Ga2CuZn3 (space group P-3m1) | ML-r2SCAN meta-GGA | imaginary dielectric function ε_2 (interband only) at 5 eV 3.10